Surrogate-model predictions

compound  symmetry  case  method  remark  result
monoclinic InGaZnO₄  P2/m, no. 10  In-site Hf paired with In-site Ca, modeled as an ordered alloy  ML-DFT-HSE06  -  binding energy of the complex (Ca_In⁰ + Hf_In¹⁺ -> (Ca_In-Hf_In)¹⁺, isolated defects minus complex) 0.21 eV
4H-SiC  P6₃mc, no. 186  interstitial F atom paired with Si-site Sn  surrogate DFT-HSE06  -  binding energy of the complex (p-type limit, EF = Ev, isolated defects minus complex) 0 eV
orthorhombic Si₂N₂O  Cmc2₁, no. 36  interstitial Be atom paired with O-site F  ML-DFT-HSE06  shallow levels aren't counted  transition level (1+/3+) above Ev 1.68 eV
zinc-blende Si₀.₅Ge₀.₅  -  Si-site P paired with Ge-site Bi, modeled as an ordered alloy  ML-DFT-HSE06  shallow levels aren't counted  donor ionization energy (0/1+) 0.41 eV
cubic Y₂O₃  -  interstitial Y paired with Y-site Lu  ML-DFT-HSE06  shallow levels aren't counted  acceptor ionization energy (1-/0) 5.4 eV
m-HfO₂  -  interstitial H atom paired with O-site Te  ML-DFT-HSE06  shallow levels aren't counted  transition level (1-/1+) above Ev 4.03 eV
alpha-quartz SiO₂  P3₂21, no. 154  Si-site B paired with Si-site As  ML-DFT-HSE06  -  binding energy of the complex (As_Si¹⁻ + B_Si¹⁻ -> (As_Si-B_Si)²⁻, isolated defects minus complex) -0.58 eV
GaN  -  diffusion of the Nb_Ga-V_Ga complex, -1 charge state  ML-DFT-r2SCAN  -  migration barrier 2.72 eV
cubic C  Fd-3m, no. 227  substitutional N atom paired with a substitutional Ga atom  estimated DFT-HSE06  shallow levels aren't counted  acceptor ionization energy (1-/0) 4.8 eV
α-Al₂O₃  R-3c, no. 167  Al-site La paired with Al-site B  estimated DFT-HSE06  shallow levels aren't counted  transition level (2-/0) below Ec 0.95 eV
rock-salt TiC  -  diffusion of the Mg_C-V_C complex  ML-estimated DFT-r2SCAN  -  migration barrier 4.78 eV
rhombohedral LaAlO₃  -  interstitial Cu atom paired with La-site Cu  ML-DFT-HSE06  -  binding energy of the complex (Cu_La²⁻ + Cuᵢ²⁺ -> (Cu_La-Cuᵢ)⁰, isolated defects minus complex) 1.95 eV
Si  -  substitutional Zn atom paired with a substitutional In atom  ML-estimated DFT-HSE06  shallow levels aren't counted  acceptor ionization energy (1-/0) 0.51 eV
hexagonal La₂O₃  P-3m1, no. 164  La-site Sr paired with La-site Mg  ML-DFT-HSE06  -  binding energy of the complex (neutral defects, isolated defects minus complex) 0.77 eV
wurtzite ZnO  P63mc  Ba on Zn's site next to Sr on Zn's site  ML-DFT-HSE06  -  binding energy of the complex (Ba_Zn⁰ + Sr_Zn⁰ -> (Ba_Zn-Sr_Zn)⁰, isolated defects minus complex) 0.02 eV
β-Ga₂O₃  -  O vacancy paired with Ga-site Ca  estimated DFT-HSE06  shallow levels aren't counted  transition level (1-/1+) above Ev 3.27 eV
GaAs  F-43m  P migration by the interstitial mechanism, zinc-blende, charge +3  surrogate DFT-HSE06  -  migration barrier 1.53 eV
h-BN  P6₃/mmc, no. 194  interstitial C atom paired with B-site Sn  ML-DFT-HSE06  -  binding energy of the complex (neutral defects, isolated defects minus complex) 2.08 eV
AlN  -  Al-site Sr paired with N-site P  ML-DFT-HSE06  shallow levels aren't counted  transition level (3+/4+) below Ec 5.19 eV
ZrSiO4  I41/amd  C on O's site next to N on O's site  ML-DFT-HSE06  shallow levels aren't counted  triple donor level (2+/3+) above Ev 2.97 eV
2H-WS₂  P6₃/mmc, no. 194  W-site Cu paired with S-site C  ML-predicted DFT-HSE06  -  binding energy of the complex (C_S⁰ + Cu_W⁰ -> (C_S-Cu_W)⁰, isolated defects minus complex) 0.79 eV
AlAs  -  interstitial N atom paired with As-site Si  estimated DFT-HSE06  shallow levels aren't counted  acceptor ionization energy (1-/0) 1.18 eV
InP  -  P-site Ga paired with In-site Ba  surrogate DFT-HSE06  -  binding energy of the complex (Ba_In¹⁻ + Ga_P¹⁻ -> (Ba_In-Ga_P)²⁻, isolated defects minus complex) -0.22 eV
tetragonal SrTiO₃  -  interstitial Mn atom paired with O-site N  ML-DFT-HSE06  -  binding energy of the complex (neutral defects, isolated defects minus complex) 1.6 eV
bixbyite In2O3  Ia-3  C on In's site next to Ca on In's site  ML-estimated DFT-HSE06  shallow levels aren't counted  donor level (0/1+) above Ev 0.97 eV
wurtzite BeO  -  diffusion of the P_Be-V_Be complex, -1 charge state  estimated DFT-r2SCAN  -  migration barrier 2.59 eV
tetragonal rutile SnO₂  -  Sn-site P paired with Sn-site Mo  estimated DFT-HSE06  -  binding energy of the complex (Mo_Sn⁰ + P_Sn¹⁺ -> (Mo_Sn-P_Sn)¹⁺, isolated defects minus complex) 0.21 eV
monoclinic ordered Hf₀.₅Zr₀.₅O₂  Pc, no. 7  Zr-site Y paired with Zr-site P, modeled as an ordered alloy  ML-DFT-HSE06  shallow levels aren't counted  donor level (0/1+) above Ev 0.75 eV
rhombohedral YOF  -  diffusion of the B_Y-V_Y complex, -3 charge state  ML-DFT-r2SCAN  -  migration barrier 2.51 eV
ZnSe  -  interstitial Li atom paired with an interstitial Cu atom  ML-DFT-HSE06  -  binding energy of the complex (Cuᵢ¹⁻ + Liᵢ¹⁺ -> (Cuᵢ-Liᵢ)⁰, isolated defects minus complex) 0.74 eV
bulk 2H-WSe₂  -  interstitial Ga diffusion, -1 charge state  ML-DFT-r2SCAN  -  migration barrier 1.32 eV
Sc2O3  Ia-3  B migration by the vacancy mechanism, bixbyite, on Sc's site, paired with a vacancy of Sc, charge -3  ML-DFT-HSE06  -  migration barrier 1.96 eV